All results below come from a machine-learned surrogate that estimates what the named method would give; none is a calculation or measurement. Some random noise has been added.

For the bulk-to-interface transfer energy (dopant energy at the best interface site minus that in the semiconductor) for the Co interstitial at the interface of Si(110) with an overlayer of PdGa (relaxed from COD 8103055) (remark: an idealized interface), the surrogate r2SCAN value is -2.2 eV.
If surrogate r2SCAN is used for one P atom in place of a host Ge atom at the interface between V3Ge (relaxed from COD 1538974) and Ge(110) (remark: an idealized interface), the resulting segregation energy (negative when the best interface site is more stable than a site inside the semiconductor) is -2.6 eV.
Applied to the Au interstitial directly beside a single Be atom replacing Ge in SiGe (F-43m), surrogate HSE06 gives the binding energy (neutral pair relative to its separate neutral parts, positive if bound) as 1.3 eV.
System: Ru at an interstitial site located at the Si(111)/WB2 (relaxed from COD 1510852) boundary (remark: an idealized interface); functional: surrogate r2SCAN; interfacial dopant segregation energy: about -2.5 eV.
In this work, the interfacial work of separation (both surfaces relaxed, impurity retained by the one that binds it more strongly) for antifluorite-type Li2O(111) coated with Sn(100), with 4.3e14 Cr atoms per square centimetre at the boundary (remark: this method failed a lab check: a work of adhesion's change between two substrates) at the surrogate r2SCAN+rVV10 level is 0.65 J/m2.
The entry for NiAl(110) on HfO2(111) (baddeleyite structure) with 5.5 atoms/nm² of Mg where the two meet (remark: this method failed a lab check: a work of adhesion's change between two substrates) records the surrogate r2SCAN+rVV10 relaxed separation energy per unit area as 1.3 J/m².
